compound & functional & remark & result \\
\hline
SrBi$_{2}$O$_{4}$ (100) [C2/m]/SnO$_{2}$ (110) [P4$_{2}$/mnm] heterointerface, coincidence cell 2 & ML-r²SCAN+rVV10 with HSE06 band edges & - & band offset VBM(SrBi$_{2}$O$_{4}$) − VBM(SnO$_{2}$) 1.43 eV \\
InSe (0001) [P6$_{3}$/mmc]/CuInSe$_{2}$ (110) [I$\bar{4}$2d] heterointerface & ML-r²SCAN+rVV10 with HSE06 band edges & - & band offset VBM(InSe) − VBM(CuInSe$_{2}$) -0.22 eV \\
KHoS$_{2}$ (0001) [R$\bar{3}$m]/V$_{2}$O$_{5}$ (001) [P2$_{1}$/m] heterointerface & ML-r²SCAN+rVV10 with HSE06 band edges & 4f levels left out & band offset VBM(KHoS$_{2}$) − VBM(V$_{2}$O$_{5}$) 2.22 eV \\
SrF$_{2}$ (111) [Fm$\bar{3}$m]/Ba$_{2}$BiSbO$_{6}$ (11$\bar{2}$0) [R$\bar{3}$] heterointerface & ML-r²SCAN+rVV10 with HSE06 band edges & - & band offset VBM(SrF$_{2}$) − VBM(Ba$_{2}$BiSbO$_{6}$) -4.05 eV \\
SnS$_{2}$ (0001) [P$\bar{3}$m1]/TiO$_{2}$ (100) [P4$_{2}$/mnm] heterointerface & ML-r²SCAN+rVV10 with HSE06 band edges & - & band offset VBM(SnS$_{2}$) − VBM(TiO$_{2}$) 1.09 eV \\
Fd-3m La2Zr2O7(110) on I-42d CuAlS2(101) & ML-r²SCAN+rVV10 with HSE06 band edges & - & band offset VBM(La$_{2}$Zr$_{2}$O$_{7}$) − VBM(CuAlS$_{2}$) -1.89 eV \\
CdAs$_{2}$ (100) [I4$_{1}$22]/Ca$_{2}$Ga$_{2}$O$_{5}$ (110) [Ima2] heterointerface & ML-r²SCAN+rVV10 with HSE06 band edges & - & band offset VBM(CdAs$_{2}$) − VBM(Ca$_{2}$Ga$_{2}$O$_{5}$) 1.78 eV \\
MgTe (10$\bar{1}$0) [P6$_{3}$mc]/ZnPdF$_{6}$ (01$\bar{1}$2) [R$\bar{3}$] heterointerface & ML-r²SCAN+rVV10 with HSE06 band edges & - & band offset VBM(MgTe) − VBM(ZnPdF$_{6}$) 2.75 eV \\
BN (110) [F$\bar{4}$3m]/SmSF (001) [P4/nmm] heterointerface & ML-r²SCAN+rVV10 with HSE06 band edges & 4f levels left out & band offset VBM(BN) − VBM(SmSF) -0.48 eV \\
R-3m CdCl2(0001) on R-3m RbDyS2(0001) & ML-r²SCAN+rVV10 with HSE06 band edges & 4f levels left out & band offset VBM(CdCl$_{2}$) − VBM(RbDyS$_{2}$) -4.65 eV \\
P-43m Cu3NbS4(110) on R-3c Ba3W2O9(01-12) & ML-r²SCAN+rVV10 with HSE06 band edges & - & band offset VBM(Cu$_{3}$NbS$_{4}$) − VBM(Ba$_{3}$W$_{2}$O$_{9}$) 2.54 eV \\
I-42d SiO2(110) on I4/mcm RbN3(001) & ML-r²SCAN+rVV10 with HSE06 band edges & - & band offset VBM(SiO$_{2}$) − VBM(RbN$_{3}$) -2.87 eV \\